# A fitted model's guesses for real and hypothetical materials (not simulated directly)

## Zn$_{0.5}$Cd$_{0.5}$S$_{0.1875}$Se$_{0.5625}$Te$_{0.25}$–InP$_{0.875}$As$_{0.125}$ heterointerface, coherently strained to (001)-oriented In$_{0.0625}$Al$_{0.9375}$Sb
ML-HSE06 + SOC results
remark: this method failed a lab check
band offset VBM(Zn$_{0.5}$Cd$_{0.5}$S$_{0.1875}$Se$_{0.5625}$Te$_{0.25}$) − VBM(InAs$_{0.125}$P$_{0.875}$): -0.23 eV